Task: estimate the ML-DFT (r2SCAN) result for melt-quenched amorphous Sb32Sn16Se52 (remark: a learned potential made the glass).
Answer: static dielectric constant ε0 35.1